* Ba₂BrH₃O₆ [No. 189]: ML-r²SCAN electronic permittivity 2.9
* MgSnSi2O6 [C2/c]: ML-r²SCAN electronic permittivity by r2SCAN 3.3